ML-HSE06 + SOC predicts that GaAs0.25Sb0.75/In0.8125Al0.1875As on GaAs(001) (remark: this method failed a lab check) has an electron barrier from the first layer into the second of -0.50 eV. ML-HSE06 + SOC predicts that the Zn0.4375Cd0.3125Mg0.25S0.125Te0.875/InP1−xSbx (x = 0.5) heterojunction, (001) orientation, at the in-plane lattice constant of GaSb (remark: this method failed a lab check) has an electron barrier from the first layer into the second of -0.75 eV. ML-HSE06 + SOC gives the GaAs1−xSbx (x = 0.5)/InxAl1−xAs (x = 0.6875) heterojunction, (001) orientation, at the in-plane lattice constant of GaAs (remark: this method failed a lab check) an electron barrier from the first layer into the second of -0.34 eV. ML-HSE06 + SOC predicts that the AlxGa1−xN (x = 0.0625)/InxAl1−xN (x = 0.3125) heterojunction, (10−10) orientation, at the in-plane lattice constant of GaN (remark: this method failed a lab check) has an electron barrier from the first layer into the second of -0.25 eV. ML-HSE06 + SOC gives the InAs1−xPx (x = 0.5)/InxAl1−xAs (x = 0.6875) heterojunction, (001) orientation, at the in-plane lattice constant of In0.5Al0.5As (remark: this method failed a lab check) an electron barrier from the first layer into the second of 0.20 eV. ML-HSE06 + SOC predicts that the In0.8125Ga0.1875As0.5P0.5/Al0.375Ga0.625As0.9375Sb0.0625 heterojunction, (001) orientation, at the in-plane lattice constant of GaAs (remark: this method failed a lab check) has an electron barrier from the first layer into the second of 0.62 eV. ML-HSE06 + SOC gives the GaAs1−xPx (x = 0.875)/In0.125Ga0.875As0.9375P0.0625 heterojunction, (001) orientation, at the in-plane lattice constant of InAs (remark: this method failed a lab check) an electron barrier from the first layer into the second of -0.15 eV. ML-HSE06 + SOC gives In0.875Al0.125P/AlSb on GaSb(001) (remark: this method failed a lab check) an electron barrier from the first layer into the second of 0.85 eV. ML-HSE06 + SOC predicts that the AlAs/InxAl1−xP (x = 0.75) heterojunction, (001) orientation, at the in-plane lattice constant of In0.375Ga0.625As (remark: this method failed a lab check) has an electron barrier from the first layer into the second of 0.03 eV. ML-HSE06 + SOC predicts that the In0.3125Ga0.6875As0.125Sb0.875/InxGa1−xSb (x = 0.125) heterojunction, (001) orientation, at the in-plane lattice constant of GaSb (remark: this method failed a lab check) has an electron barrier from the first layer into the second of 0.16 eV. ML-HSE06 + SOC predicts that the ZnxCd1−xSe (x = 0.25)/AlSb heterojunction, (110) orientation, at the in-plane lattice constant of InAs (remark: this method failed a lab check) has an electron barrier from the first layer into the second of 1.18 eV. ML-HSE06 + SOC gives the Al0.25Ga0.75As0.9375P0.0625/AlAs1−xPx (x = 0.125) heterojunction, (001) orientation, at the in-plane lattice constant of GaAs (remark: this method failed a lab check) an electron barrier from the first layer into the second of -0.18 eV.